Estimates from a network trained on simulations for materials that may not exist.

crystal	space group	method	predicted band gap [eV]
Ca$_3$MnO$_4$	No. 47	ML-HSE06 hybrid DFT	4.21
TlGe$_8$P	No. 160	ML-HSE06 hybrid DFT	0.32
SrIF	No. 129	ML-HSE06 hybrid DFT	5.25
InCoF$_3$	No. 43	ML-HSE06 hybrid DFT	2.98
TcTe$_2$	No. 2	ML-GW (G0W0@r2SCAN)	0.82
Bi$_2$Sn$_3$S$_6$	No. 4	ML-HSE06 hybrid DFT	1.03
Au$_3$Bi$_5$Sb	No. 157	ML-HSE06 hybrid DFT	0.00
Ca6ZrI3Br12	P21	ML-HSE06 hybrid DFT	1.70